Compound & Space group & Functional & Remark & Result \\
\hline
Rb2In6Ge3Te14 & P-3m1 & ML-r2SCAN+rVV10 & - & valence-band hole effective mass 1.16 m_e \\
Ru$_{3}$Sn$_{7}$ (1 0 0) surface & Im$\bar{3}$m, no. 229 & ML-DFT-LDA & - & work function Φ 4.47 eV \\
Ga$_{0.0625}$Al$_{0.9375}$As–Al$_{0.6875}$Ga$_{0.3125}$As$_{0.9375}$P$_{0.0625}$ heterointerface, (001) orientation, at the in-plane lattice constant of GaP$_{0.9375}$Sb$_{0.0625}$ & - & ML-HSE06 + spin-orbit coupling & this method failed a lab check & CBM of the second layer relative to the first layer 0.11 eV \\
U2InCo3AsPd8 & P4/mmm & ML-r²SCAN & - & compression modulus 151 GPa \\